Properties predicted by machine learning for real and hypothetical materials.

the ZrC (100)/single-layer ZrNCl junction was studied in ML-r2SCAN+rVV10 with HSE06 band edges (remark: this method failed a lab check), where its electron injection barrier equals 0.1 eV.

Within ML-r2SCAN+rVV10 with HSE06 band edges, the IrO2 (110)/single-layer PdSe2 junction (remark: this method failed a lab check) is found to have an electron injection barrier of 1.3 eV.

Within ML-r2SCAN+rVV10 with HSE06 band edges, monolayer SnSe2 on Cd(0001) (remark: this method failed a lab check) is found to have an electron injection barrier of 0.0 eV.

monolayer h-BN on TiTe2 was studied in ML-r2SCAN+rVV10 with HSE06 band edges (remark: this method failed a lab check), where its electron injection barrier equals 3.8 eV.

the TiC (100)/single-layer SnSe2 junction was studied in ML-r2SCAN+rVV10 with HSE06 band edges (remark: this method failed a lab check), where its electron injection barrier equals 0.1 eV.

the Pt (110)/single-layer SnS2 junction was studied in ML-r2SCAN+rVV10 with HSE06 band edges (remark: this method failed a lab check), where its electron injection barrier equals 0.3 eV.

Within ML-r2SCAN+rVV10 with HSE06 band edges, the Tl (10-10)/single-layer InSe junction (remark: this method failed a lab check) is found to have an electron injection barrier of 0.1 eV.

monolayer MoSi2N4 on IrO2(110) was studied in ML-r2SCAN+rVV10 with HSE06 band edges (remark: this method failed a lab check), where its electron injection barrier equals 1.6 eV.

monolayer GaTe on Cd(10-10) was studied in ML-r2SCAN+rVV10 with HSE06 band edges (remark: this method failed a lab check), where its electron injection barrier equals 0.5 eV.

Within ML-r2SCAN+rVV10 with HSE06 band edges, the In (001)/single-layer WSSe (S side down) junction (remark: this method failed a lab check) is found to have an electron injection barrier of 0.4 eV.

Within ML-r2SCAN+rVV10 with HSE06 band edges, the Pd (111)/single-layer ZrS2 junction (remark: this method failed a lab check) is found to have an electron injection barrier of 0.6 eV.

the Mo (110)/single-layer ZrS2 junction was studied in ML-r2SCAN+rVV10 with HSE06 band edges (remark: this method failed a lab check), where its electron injection barrier equals 0.6 eV.

the W (110)/single-layer MoS2 junction was studied in ML-r2SCAN+rVV10 with HSE06 band edges (remark: this method failed a lab check), where its electron injection barrier equals 0.8 eV.

Within ML-r2SCAN+rVV10 with HSE06 band edges, the Os (10-10)/single-layer BiOI junction (remark: this method failed a lab check) is found to have an electron injection barrier of -0.4 eV.

the 1T-TaS2/single-layer HfSe2 junction was studied in ML-r2SCAN+rVV10 with HSE06 band edges (remark: this method failed a lab check), where its electron injection barrier equals 0.5 eV.

Within ML-r2SCAN+rVV10 with HSE06 band edges, the As (01-12)/single-layer MoSSe (S side down) junction (remark: this method failed a lab check) is found to have an electron injection barrier of 0.3 eV.

monolayer arsenene on Ir(110) was studied in ML-r2SCAN+rVV10 with HSE06 band edges (remark: this method failed a lab check), where its electron injection barrier equals 0.9 eV.

Within ML-r2SCAN+rVV10 with HSE06 band edges, the HfN (100)/single-layer WSi2N4 junction (remark: this method failed a lab check) is found to have an electron injection barrier of 0.0 eV.

the NiSi2 (111)/single-layer SnS junction was studied in ML-r2SCAN+rVV10 with HSE06 band edges (remark: this method failed a lab check), where its electron injection barrier equals 1.0 eV.

Within ML-r2SCAN+rVV10 with HSE06 band edges, the ZrSiTe/single-layer TiS3 junction (remark: this method failed a lab check) is found to have an electron injection barrier of 0.4 eV.

Within ML-r2SCAN+rVV10 with HSE06 band edges, monolayer PdS2 on CoSi2(111) (remark: this method failed a lab check) is found to have an electron injection barrier of 0.8 eV.

Within ML-r2SCAN+rVV10 with HSE06 band edges, the Au (100)/single-layer GaSe junction (remark: this method failed a lab check) is found to have an electron injection barrier of 1.0 eV.

Within ML-r2SCAN+rVV10 with HSE06 band edges, the Nb2CS2/single-layer GaSe junction (remark: this method failed a lab check) is found to have an electron injection barrier of 2.2 eV.

monolayer arsenene on TiTe2 was studied in ML-r2SCAN+rVV10 with HSE06 band edges (remark: this method failed a lab check), where its electron injection barrier equals 1.3 eV.